Neural-network predictions for known or invented materials:

With ML-r²SCAN+rVV10, we obtain for CsUSe2Cl (P2_1/m) a mh* of 5.0 m_e.